ML estimates for possibly hypothetical materials (not calculations)

We ran ML-r²SCAN+rVV10 with HSE06 band edges on Cu(111) on LaGaO3(010) (orthorhombic perovskite structure) and found that its E_c − E_F at the interface is 2.94 eV.
When Bi(0001) on TiO2-ended SrTiO3(001) (cubic perovskite structure) is calculated with ML-r²SCAN+rVV10 with HSE06 band edges, the E_c − E_F at the interface is 0.77 eV.